Surrogate-model predictions

Calculations on the complex formed by Si-site vanadium and Si-site Pd in 4H-carborundum with surrogate HSE06 (remark: shallow levels aren't counted) yield a (0/−1) defect level below the bottom of the conduction band of 1.8 eV. With surrogate HSE06, we obtain for a hafnium atom occupying a magnesium site paired with a N_i interstitial in periclase (MgO) (remark: shallow levels aren't counted) a +1/0 thermodynamic level below the CBM of 0.86 eV.